A fitted model's guesses (not simulated directly).

ML-r2SCAN run on Gd2PBr3 in Pbcn, no. 60 finished: band gap pressure coefficient = 3 meV/GPa
ML-r²SCAN+rVV10 run on C2H3CsS3 in P2_1/c, no. 14 finished: band gap pressure coefficient = -70 meV/GPa